Estimates, from a fitted model

# ML-estimated E_g [electronvolts]; ML-estimated ΔH_f [eV per atom]; ML-estimated coefficient of thermal conductivity [W/(m K)]
In0.09Sn0.91Te: 0.27 -0.30 1.67
Cs6YB3O9: 4.52 -2.54 0.94
Y0.28In0.72N (yttrium indium nitride): 1.81 -0.58 11.2
Zr0.2Ti0.8BrO: 1.70 -2.52 2.58
H0.9Ag0.1BrO3: 3.03 -0.21 1.28
CrSnSBrCl2: 1.54 -1.03 0.72
K0.44InAg0.56Te2: 0.99 -0.52 0.51
H2PdO3: 2.03 -0.71 7.3